Estimates from a network trained on simulations.

We ran ML-r²SCAN with HSE06 band edges on the interface between TiCu and InAlAs2(001) (remark: this method failed a lab check) and found that its Schottky barrier to the valence band is 0.9 eV.

When the interface between Pt2Ga3 and CdZnTe2(110) is calculated with ML-r²SCAN with HSE06 band edges (remark: this method failed a lab check), the Schottky barrier to the valence band is 0.8 eV.

When the interface between VRh and CdTe(001) is calculated with ML-r²SCAN with HSE06 band edges (remark: this method failed a lab check), the Schottky barrier to the valence band is 0.7 eV.

We ran ML-r²SCAN with HSE06 band edges on the interface between Ta5As4 and GaAs(001) (remark: this method failed a lab check) and found that its Schottky barrier to the valence band is 0.5 eV.

When the interface between TiIr and 3C-SiC(110) is calculated with ML-r²SCAN with HSE06 band edges (remark: this method failed a lab check), the Schottky barrier to the valence band is 1.7 eV.

We ran ML-r²SCAN with HSE06 band edges on TaCr2 on GaN(10-10) (remark: this method failed a lab check) and found that its Schottky barrier to the valence band is 2.4 eV.

We ran ML-r²SCAN with HSE06 band edges on the interface between IrGa and O-terminated diamond(110) (remark: this method failed a lab check) and found that its Schottky barrier to the valence band is 1.7 eV.

When the interface between ErPt3 and ZnO(0001) is calculated with ML-r²SCAN with HSE06 band edges (remark: this method failed a lab check; 4f levels left out), the Schottky barrier to the valence band is 2.9 eV.

When the interface between ZrVSi and SiGe(001) is calculated with ML-r²SCAN with HSE06 band edges (remark: this method failed a lab check), the Schottky barrier to the valence band is 0.5 eV.

We ran ML-r²SCAN with HSE06 band edges on the interface between AuPb2 and β-Ga2O3(100) (remark: this method failed a lab check) and found that its Schottky barrier to the valence band is 3.8 eV.

When HfSi2 on diamond(110) is calculated with ML-r²SCAN with HSE06 band edges (remark: this method failed a lab check), the Schottky barrier to the valence band is 1.0 eV.

When the interface between Pd3P and ZnS(001) is calculated with ML-r²SCAN with HSE06 band edges (remark: this method failed a lab check), the Schottky barrier to the valence band is 1.7 eV.

When the interface between La3Se4 and O-terminated diamond(110) is calculated with ML-r²SCAN with HSE06 band edges (remark: this method failed a lab check), the Schottky barrier to the valence band is 2.2 eV.

We ran ML-r²SCAN with HSE06 band edges on the interface between Sc and ZnO(000-1) (remark: this method failed a lab check) and found that its Schottky barrier to the valence band is 2.7 eV.

When the interface between V3Pt and N-terminated diamond(001) is calculated with ML-r²SCAN with HSE06 band edges (remark: this method failed a lab check), the Schottky barrier to the valence band is 2.1 eV.

We ran ML-r²SCAN with HSE06 band edges on the interface between TaIr and O-terminated diamond(001) (remark: this method failed a lab check) and found that its Schottky barrier to the valence band is 2.1 eV.

We ran ML-r²SCAN with HSE06 band edges on the interface between ZrAl3 and 3C-SiC(001) (remark: this method failed a lab check) and found that its Schottky barrier to the valence band is 1.8 eV.

We ran ML-r²SCAN with HSE06 band edges on the interface between MgAu and InP(001) (remark: this method failed a lab check) and found that its Schottky barrier to the valence band is 1.1 eV.

When MgIn on BP(110) is calculated with ML-r²SCAN with HSE06 band edges (remark: this method failed a lab check), the Schottky barrier to the valence band is 0.6 eV.

We ran ML-r²SCAN with HSE06 band edges on Pt3Sn on ZnTe(110) (remark: this method failed a lab check) and found that its Schottky barrier to the valence band is 0.8 eV.

When the interface between MgGa2 and InGaP2(001) is calculated with ML-r²SCAN with HSE06 band edges (remark: this method failed a lab check), the Schottky barrier to the valence band is 1.0 eV.

We ran ML-r²SCAN with HSE06 band edges on Pd2Ge on β-Ga2O3(100) (remark: this method failed a lab check) and found that its Schottky barrier to the valence band is 3.5 eV.

We ran ML-r²SCAN with HSE06 band edges on YS on GaP(001) (remark: this method failed a lab check) and found that its Schottky barrier to the valence band is 1.1 eV.

We ran ML-r²SCAN with HSE06 band edges on the interface between YPb3 and ZnO(0001) (remark: this method failed a lab check) and found that its Schottky barrier to the valence band is 3.0 eV.